Approximate values from a learned model for materials that may not exist (not first-principles results).

compound; space group; system; functional; remark; result
tetragonal Be2MgP2; P-4m2; P_Mg, in the growth regime where the defect forms most readily; ML-r²SCAN with HSE06 band edges; further charges may be stable; ΔHf (EF = E_VBM + Eg/2) 2.1 eV
CuMoS2; P21/m; (001) surface; an ML model of the study of adsorption in HSE06+D4 (starting from r²SCAN's structures); -; adsorption energy E_ads of NH3 calculated using HSE06 with the D4 dispersion correction -1.1 eV
single-layer ZrNCl in contact with Ir (111); -; -; ML-r²SCAN+rVV10; -; unrelaxed work of separation W_sep 0.4 J/m²
tetragonal ZnCuBaGe2; I-4m2; -; ML-r2SCAN; -; intraband plasma frequency 4.6 eV
orthorhombic HfSrN2; Pmmn; -; ML-GW (G0W0@r²SCAN); -; estimated energy band gap 2.3 eV
rhombohedral PtZnO3; R3c; -; ML-r2SCAN; -; me* 1.2 m₀
Cmcm LaRh(010) on R-3m PtCoO2(0001); -; -; ML-r²SCAN+rVV10; this method failed a lab check; ideal work of separation (W_sep) 4.5 J/m²
trigonal TiPtBiO6; P312; -; ML-r²SCAN+rVV10; -; compression modulus 160 GPa
monoclinic CrNbO4H2; P21; -; ML-r²SCAN+rVV10; -; shear modulus 82 GPa
rhombohedral C4H8N2O; R-3m; -; ML-r²SCAN+rVV10; -; hole effective mass mp* 5 m₀
monoclinic CeAsS3; P21/m; -; ML-r²SCAN+U; -; compression modulus 44 GPa
orthorhombic MgLiBSe3; Pnma; -; ML-HSEsol; -; high-frequency dielectric constant 4.4